formula  space group  system  theory  remark  formation energy with the Fermi level at midgap [eV]
SbPS3  Cc  antisite Sb on the P sublattice (Sb_P), growth conditions giving the lowest defect formation energy  ML-r2SCAN+rVV10 with HSE06 band edges  further charges may be stable  0.30